Surrogate-model predictions

{"compound": "Fd-3m Bi₂Ir₂O₇(100)/C222₁ Y₃TaO₇(010) stack", "method": "estimated r2SCAN+rVV10", "remark": "this method failed a lab check: work of separation", "work of separation W_sep [J/m²]": 1.4}
{"compound": "Pnma SrNbO₃(100)/P6₂22 TaGe₂(10-10) stack", "method": "estimated r2SCAN+rVV10", "work of separation W_sep [J/m²]": 2.5}
{"compound": "P63/mmc Ti3Al(10-10) on Fm-3m PbSe(110)", "method": "estimated r2SCAN+rVV10", "remark": "this method failed a lab check: work of separation", "work of separation W_sep [J/m²]": 2.2}
{"compound": "Fm-3m Au(111)/R-3m RbLaSe₂(10-14) stack", "method": "estimated r2SCAN+rVV10", "remark": "this method failed a lab check: work of separation", "work of separation W_sep [J/m²]": 0.8}
{"compound": "Pt(001) deposited on W₂B(101)", "method": "estimated r2SCAN+rVV10", "remark": "this method has passed no lab check, and failed one on pairs that react", "work of separation W_sep [J/m²]": 5.7}
{"compound": "Pm-3n W(100)/P4₂/mnm MoO₂(001) stack", "method": "estimated r2SCAN+rVV10", "work of separation W_sep [J/m²]": 4.6}
{"compound": "Pm-3m LuMg(100)/P6₃mc CdSe(10-10) stack", "method": "estimated r2SCAN+rVV10", "remark": "this method failed a lab check: work of separation", "work of separation W_sep [J/m²]": 2.2}
{"compound": "Au(111) on LiYF4(112) (scheelite structure)", "method": "estimated r2SCAN+rVV10", "remark": "this method failed a lab check: a work of adhesion's change between two substrates", "work of separation W_sep [J/m²]": 0.4}
{"compound": "R-3m BaSiF6(11-20) on Cmce KO(010)", "method": "estimated r2SCAN+rVV10", "work of separation W_sep [J/m²]": 0.4}
{"compound": "Pnma TiB(101)/I4/mmm Ba₂ZrO₄(001) stack", "method": "estimated r2SCAN+rVV10", "remark": "this method failed a lab check: work of separation", "work of separation W_sep [J/m²]": 1.5}
{"compound": "Fm-3m Rh(110)/Fm-3m PbF₂(110) stack", "method": "estimated r2SCAN+rVV10", "remark": "this method failed a lab check: work of separation", "work of separation W_sep [J/m²]": 0.9}
{"compound": "F-43m SiC(100)/Fm-3m KCl(110) stack", "method": "estimated r2SCAN+rVV10", "work of separation W_sep [J/m²]": 0.6}